Values estimated by a neural network for known or invented materials:

| compound | method | remark | work of interfacial separation [J m-2] |
|---|---|---|---|
| TiAl3 (112) [I4/mmm]/NiSi3P4 (100) [I-42m] | ML-r2SCAN+rVV10 | this method failed a lab check | 2.13 |
| BaNb4O6 (001) [P4/mmm]/La2Si2O7 (011) [P21/c] | ML-r2SCAN+rVV10 | this method failed a lab check | 1.11 |
| Cmc21 Ge2ON2(110) on Pnma Sb2Se3(100) | ML-r2SCAN+rVV10 | this method failed a lab check | 0.54 |
| Pnma BaCl2(001) on Fd-3m Ge(100) | ML-r2SCAN+rVV10 | this method failed a lab check | 0.48 |